Properties predicted by machine learning (not calculations)

When the (1 0 1) surface of tetragonal CdBeS₂ (I-42d, tetragonal) (from the bulk band edges) is calculated with ML-r²SCAN, the VBM depth below vacuum is 6.47 eV.
When the LaScO₃/Pb₀.₅Sr₀.₅SnO₃ heterojunction, (001) orientation, at the in-plane lattice constant of BiGa₀.₇₅Al₀.₂₅O₃ is calculated with an ML model of a dielectric-dependent hybrid + spin-orbit coupling (remark: this method failed a lab check), the conduction band lineup (Sr₀.₅Pb₀.₅SnO₃ measured from LaScO₃) is -2.30 eV.
We ran ML-HSE06 on the (2 2 -1) surface of monoclinic ErV₃O₉ (C2/c, monoclinic) (from the bulk band edges) (remark: 4f levels left out) and found that its VBM depth below vacuum is 9.46 eV.
We ran ML-r2SCAN+rVV10 on bilayer BaAs2F12 (remark: this method failed a lab check) and found that its ideal work of separation is 0.232 J/m^2.